Machine-learning estimates, not calculations

Calculations on N substituting for Si next to a C_i interstitial in SiGe, ordered as zinc blende (the real alloy is random) with ML-estimated HSE06 yield a binding energy (positive if they attract) (Fermi level at the conduction band's bottom) of 1.96 eV.
With surrogate HSE06, we obtain for a chlorine interstitial paired with interstitial sodium in 4H-SiC (remark: shallow levels aren't counted) a thermodynamic charge transition level (+2/0) from the valence band of 1.95 eV.
With estimated HSE06, we obtain for cadmium replacing a gallium atom next to yttrium replacing a gallium atom in wurtzite GaN (remark: shallow levels aren't counted) a transition level above valence band (+1/0) of 0.01 eV.
Calculations on a vacancy of Si next to interstitial Na in silicon with estimated HSE06 yield a charge-neutral pair binding energy of 1.45 eV.
Calculations on a nearest-neighbor pair of a hydrogen interstitial and a P_Hf substitution in monoclinic HfO2 with ML-estimated HSE06 yield a complex binding energy with E_F at mid-gap of 0.51 eV.
With ML-predicted HSE06, we obtain for a nearest-neighbor pair of a Cu vacancy and N substituting for O in cuprite Cu2O an energy lowering upon pairing, N_O(-1) + v_Cu(-1) → N_O–v_Cu(-2) of -0.88 eV.
Calculations on Nb on Ga's site next to interstitial H in zinc-blende GaP in F-43m with surrogate HSE06 yield a binding energy (positive if they attract) (Nb_Ga(0) + H_i(-1) → Nb_Ga–H_i(-1)) of 0.61 eV.
Calculations on the Mn_Zn–V_Zn complex in the -2 charge state in wurtzite ZnO with ML-estimated r2SCAN yield a rate-limiting migration barrier of 1.13 eV.